These calculated values have been blurred a little, so none is exact

We ran approximate HSE06 hybrid DFT on Si on Hf's site next to Ti on Hf's site in monoclinic HfO2 (P21/c) and found that its transition level above valence band (0/-1) is 3.46 eV.
When Cl on C's site next to interstitial F in 4H-SiC (P63mc) is calculated with approximate HSE06 hybrid DFT, the transition level above valence band (+1/0) is 2.32 eV.